# Neural-network predictions for materials that may not exist (not calculations)

ML-r2SCAN meta-GGA gives B3Ta7Ti4WZn (space group Pmm2) a bare Drude plasma energy of 3.1 eV.